Mo2B on CdZnTe2(001); ML-r2SCAN; areal energy density of the interface: 1.67 J/m^2
Nb6C5/CdSe (000-1); ML-r2SCAN; areal energy density of the interface: 0.58 J/m^2
PtBi/InP (110); ML-r2SCAN; areal energy density of the interface: 0.46 J/m^2
VB on CdZnTe2(110); ML-r2SCAN; areal energy density of the interface: 2.29 J/m^2
Zn/InAs (001); ML-r2SCAN; areal energy density of the interface: 0.55 J/m^2
Zr3Cu4Si2 on CdSe(10-10); ML-r2SCAN; areal energy density of the interface: -0.05 J/m^2
RhO2/Ge (110); ML-r2SCAN; areal energy density of the interface: -2.98 J/m^2
PtSn2/BeTe (001); ML-r2SCAN; areal energy density of the interface: 0.73 J/m^2
PtBi2/Ge (110); ML-r2SCAN; areal energy density of the interface: 0.67 J/m^2
IrGa on AlN(000-1); ML-r2SCAN; areal energy density of the interface: 1.74 J/m^2
YGe/CdSe (10-10); ML-r2SCAN; areal energy density of the interface: -1.17 J/m^2
Zr2Rh on SiGe(001); ML-r2SCAN; areal energy density of the interface: -0.51 J/m^2
ZrAg on diamond(111); ML-r2SCAN; areal energy density of the interface: 2.34 J/m^2
HfZn2 on AlN(0001); ML-r2SCAN; areal energy density of the interface: 1.21 J/m^2
VPd3/3C-SiC (110); ML-r2SCAN; areal energy density of the interface: 1.47 J/m^2
Ti/3C-SiC (001); ML-r2SCAN; areal energy density of the interface: 0.26 J/m^2
LaOs2/Si (110), with interfacial Ca; ML-r2SCAN; areal energy density of the interface: -0.87 J/m^2
Ir2Si/InP (110); ML-r2SCAN; areal energy density of the interface: 0.81 J/m^2
Ta2B/H-terminated diamond (111); ML-r2SCAN; areal energy density of the interface: 2.21 J/m^2
YPd3/AlGaN2 (000-1); ML-r2SCAN; areal energy density of the interface: 1.56 J/m^2
MoPt2Si3/AlGaAs2 (110); ML-r2SCAN; areal energy density of the interface: 0.85 J/m^2
Ta5Si3/GaAs (110); ML-r2SCAN; areal energy density of the interface: 1.45 J/m^2
OsO2/InAlAs2 (001); ML-r2SCAN; areal energy density of the interface: -3.01 J/m^2
TaB/InAlP2 (110); ML-r2SCAN; areal energy density of the interface: 1.78 J/m^2